Rough figures, taken from calculations and perturbed at random

Q: What does approximate HSE06 give for a defect pair of a Sc-for-Hf substitution and a Si-for-Hf substitution in hafnium oxide (HfO2) (Pca21, no. 29)?
A: The binding energy (positive if they attract) (Sc_Hf(-1) + Si_Hf(-2) → Sc_Hf–Si_Hf(-3)) is 0.2 eV.